Rough figures, taken from calculations and perturbed at random.

The table lists the approximate HSE06 migration barrier (in all three dimensions) for Ca migration by the interstitial mechanism in BAs (F-43m, zinc-blende, charge +2) as 2.64 eV.
In this work, the migration barrier (within the (1 0 0) plane) for Cl migration by the interstitial mechanism in ZrO2 (P21/c, monoclinic, charge -1) (remark: The r2SCAN search in 240 sites also met a path whose top is at only about 1.1 eV) at the approximate HSE06 level is about 1.8 eV.
We report the approximate HSE06 migration barrier (within the (0 0 1) plane) for migration of the bromine interstitial in BN (boron nitride) (P6_3/mmc, hexagonal, hexagonal, singly negative) as about 0.17 eV.
Within approximate HSE06, the migration barrier (within the (0 0 1) plane) for migration of the chlorine interstitial in MoS2 (molybdenum disulfide) (P6_3/mmc, hexagonal, bulk 2H, singly negative) (remark: r2SCAN's barrier changed by -0.26 eV from the smaller supercell to the larger, so it may not be converged in the cell's size) comes to about 1.36 eV.
This section concerns Zr migration by the vacancy mechanism in Ta (Im-3m, bcc, on Ta's site, paired with a vacancy of Ta), whose migration barrier (in all three dimensions) in approximate r²SCAN is about 0.9 eV.
For migration of the iron interstitial in C (carbon) (Fd-3m, cubic, diamond-cubic, net charge 0, unpaired electrons: 2), we find the approximate HSE06 migration barrier (in all three dimensions) to be about 0.7 eV.
The entry for Co migration by the interstitial mechanism in TiO2 (I41/amd, anatase, charge +3, unpaired electrons: 2) records the approximate HSE06 migration barrier (in all three dimensions) as 1.16 eV.
[approximate HSE06] The migration barrier (in all three dimensions) for Sn migration by the vacancy mechanism in In2O3 (Ia-3, bixbyite, on In's site, paired with a vacancy of In, charge -2) is about 2.74 eV.
Note on H migration by the interstitial mechanism in GaAs (F-43m, zinc-blende, charge -1): migration barrier (in all three dimensions) with approximate r²SCAN is about 0.69 eV.
Q: What is the approximate r²SCAN migration barrier (in all three dimensions) for migration of the lithium interstitial in Si (silicon) (Fd-3m, cubic, diamond-cubic, singly positive)? A: 0.9 eV.
